ScGaN2 (Pmc21, orthorhombic), N_{i} diffusion, path: the easiest | ML-r2SCAN on a learned potential's paths | diffusion energy barrier: 1.25 eV
struvite-(K) (KMgPO4·6H2O), phosphorus vacancy migration, ion charge: 3, path: the easiest | ML-r2SCAN+U on a learned potential's paths | diffusion energy barrier: 1.90 eV
CaOGe (P63/mmc, hexagonal), Ca_{i} diffusion, path: the easiest | ML-r2SCAN on a learned potential's paths | diffusion energy barrier: 0.77 eV
SrCeBr6 (C2/c), Ce migration by the interstitial mechanism, charge: 1, path: the easiest | ML-r2SCAN+rVV10 on a learned potential's paths | diffusion energy barrier: 1.16 eV
Au3Ni (Pm-3m, cubic), gold vacancy migration, path: the easiest | ML-r2SCAN on a learned potential's paths | diffusion energy barrier: 0.48 eV
Ca3ZnCd6Se10 (R3m, rhombohedral), Se_{i} diffusion, path: the easiest | ML-HSE06 on a learned potential's paths | diffusion energy barrier: 0.43 eV
GdBi3O6 (R-3m, rhombohedral), oxygen vacancy migration, ion charge: -2, path: the easiest | ML-HSE06 on a learned potential's paths | diffusion energy barrier: 0.55 eV
Mg3Nb14Ge20Mo18 (P4mm, tetragonal), molybdenum vacancy migration, path: the easiest | ML-r2SCAN on a learned potential's paths | diffusion energy barrier: 2.50 eV
Se3Ge (Pmmn), Se migration by the vacancy mechanism, path: the easiest | ML-r2SCAN on a learned potential's paths | diffusion energy barrier: 0.64 eV
Ti7SrN8 (Fm-3m, cubic), nitrogen vacancy migration, path: the easiest | ML-r2SCAN on a learned potential's paths | diffusion energy barrier: 2.99 eV
Ni3H (P-3, trigonal), hydrogen vacancy migration, path: the easiest | ML-r2SCAN on a learned potential's paths | diffusion energy barrier: 0.98 eV
Y3ErO6 (R-3, rhombohedral), oxygen vacancy migration, ion charge: -2, path: the easiest | ML-HSE06 on a learned potential's paths | diffusion energy barrier: 0.94 eV
BiSbS3 (P2/m, monoclinic), sulfur vacancy migration, ion charge: -2, path: the easiest | ML-r2SCAN+rVV10 on a learned potential's paths | diffusion energy barrier: 0.82 eV
InAlTe2 (C2/c, monoclinic), indium vacancy migration, ion charge: 1, path: the easiest | ML-HSE06 on a learned potential's paths | diffusion energy barrier: 0.66 eV
Sb2S3 (Pnma), S migration by the vacancy mechanism, charge: -2, path: the easiest | ML-r2SCAN+rVV10 on a learned potential's paths | diffusion energy barrier: 0.64 eV
LuCuCdZnTe4 (R3m), Cu migration by the interstitial mechanism, charge: 1, path: the easiest | ML-HSE06 on a learned potential's paths | diffusion energy barrier: 0.28 eV
BaSiO3 (C2/c, monoclinic), barium vacancy migration, ion charge: 2, path: the easiest | ML-HSE06 on a learned potential's paths | diffusion energy barrier: 1.25 eV
Hf (P63/mmc, hexagonal), Hf_{i} diffusion, path: the easiest | ML-r2SCAN on a learned potential's paths | diffusion energy barrier: 0.35 eV
Nb2O5 (C2/m), O migration by the vacancy mechanism, charge: -2, path: the easiest | ML-HSE06 on a learned potential's paths | diffusion energy barrier: 0.80 eV
ScCo4Zn8 (I4/mmm, tetragonal), zinc vacancy migration, path: the easiest | ML-r2SCAN on a learned potential's paths | diffusion energy barrier: 0.51 eV
CaSiN2 (Pna21, orthorhombic), Ca_{i} diffusion, ion charge: 2, path: the easiest | ML-HSE06 on a learned potential's paths | diffusion energy barrier: 0.59 eV
Cu2BeSiS4 (I-42m, tetragonal), Be_{i} diffusion, ion charge: 2, path: the easiest | ML-r2SCAN+rVV10 on a learned potential's paths | diffusion energy barrier: 0.58 eV
Mn3Co20Si6 (Fm-3m, cubic), cobalt vacancy migration, path: the easiest | ML-r2SCAN on a learned potential's paths | diffusion energy barrier: 1.47 eV
Al7GaSb7P (F-43m, cubic), Al_{i} diffusion, ion charge: 3, path: the easiest | ML-HSE06 on a learned potential's paths | diffusion energy barrier: 0.87 eV